Q: What does ML-r2SCAN+rVV10 give for amorphous Zn51W27Si22 oxide (remark: a learned potential made the glass)?
A: The Young's modulus of elasticity is 58 GPa.

Q: What does ML-r2SCAN+rVV10 give for amorphous As34Sb20Se27Te19 (remark: a learned potential made the glass)?
A: The Young's modulus of elasticity is 19.7 GPa.